## Zn3Ga2S6 in R3, at T = 300 K
ML-r2SCAN results
lattice thermal diffusivity: 5.8 mm²/s

## Er2S3 in P21/m, at 300 K
ML-r2SCAN+rVV10 results
lattice thermal diffusivity: 2.03 mm²/s